formula  method  remark  work of separation [J/m²]
Re(0001) on O-ended PdCoO2(0001) (delafossite structure)  ML-r2SCAN+rVV10  this method failed a lab check  3.85
W(110) on RuO2(100)  ML-r2SCAN+rVV10  this method failed a lab check  4.52
Cr(110) on TiSi(110)  ML-r2SCAN+rVV10  this method failed a lab check  3.51
Pt3Sn(111) on WB(112)  ML-r2SCAN+rVV10  this method failed a lab check  3.41
Cu(001) on SiO2(100) (rutile structure)  ML-r2SCAN+rVV10  this method failed a lab check  0.40
Cu(001) on BeO(11−20) (wurtzite structure)  ML-r2SCAN+rVV10  this method failed a lab check  0.69
Ti(0001) on B-ended ZrB2(0001) (aluminium diboride structure)  ML-r2SCAN+rVV10  this method failed a lab check  6.59
NiAl(110) on PbWO4(101)  ML-r2SCAN+rVV10  this method failed a lab check  0.58
Ga(010) on graphite-type C(0001)  ML-r2SCAN+rVV10  this method failed a lab check  0.33
Ta(110) on MoN-terminated MoN(11−20)  ML-r2SCAN+rVV10  this method failed a lab check  4.83
Pt3Sn(111) on LaInO3(100) (orthorhombic perovskite structure)  ML-r2SCAN+rVV10  this method failed a lab check  1.47
Ru(0001) on BeAl2O4(100) (olivine structure)  ML-r2SCAN+rVV10  this method failed a lab check  1.72